Estimates for ideal, clean interfaces

With surrogate r2SCAN+rVV10, we obtain for the MoC(10-10)/MgSiAs2(100) interface (remark: this method failed a lab check: work of separation) a work of separation of 2 J/m^2.